Calculated results with some random noise added

α-GaN, nearest-neighbor pair of a missing Ga atom and P in place of one N atom | approximate HSE06 (remark: P_N–v_Ga can rearrange into a lower defect) | binding energy of the pair in charge state -3: 1.15 eV
Hf0.5Zr0.5O2 in hafnia's polar orthorhombic form, with Hf and Zr in alternate (001) planes, substitutional Sr on the Hf sublattice beside N substituting for O | approximate HSE06 | pair binding energy at total charge -3: -0.43 eV
alpha-Al2O3, F_O-Zr_Al pair | approximate HSE06 | binding energy at E_F = the valence band's top: -0.34 eV
diamond-cubic Ge, S on Ge's site next to Si on Ge's site | approximate HSE06 (remark: at or just beyond a band edge in HSE06) | ε(0/-1) referenced to the valence band edge: 1.13 eV
monoclinic HfO2, N occupying one O site paired with Ti on the Hf sublattice at nearest-neighbour distance | approximate HSE06 | binding energy (positive if they attract) (N_O(-1) + Ti_Hf(0) → N_O–Ti_Hf(-1)): 0.31 eV